| Crystal | Space group | Functional | Result |
|---|---|---|---|
| Rb7Tl2Sn3Sb2Br18Cl3 | I4/mcm | ML-r2SCAN shifted to the HSE06 gap+SOC | ideal solar cell efficiency for a 0.5 μm thick absorber with direct absorption only 26.5 % |
| CaIn4 | Imma | ML-r²SCAN | ε2^inter(0.75 eV) 93 |
| KS3 | C2/m | ML-r2SCAN+D4 | modulus of elasticity in tension 18.6 GPa |
| Sr2GaSnAs | P21/m | ML-r2SCAN+rVV10 | absorptance averaged over the solar spectrum in the opaque limit 59.8 % |